Surrogate-model predictions

P-4m2 Ga2AsP (112) [zincblende (110)] on P2_1/c Pb2O3 (100) by ML-predicted r2SCAN+rVV10 => interface separation energy 1.37 J/m²
Fm-3m ZrN (100) on Pm-3m LaMg (110) by ML-predicted r2SCAN+rVV10 => interface separation energy 1.91 J/m²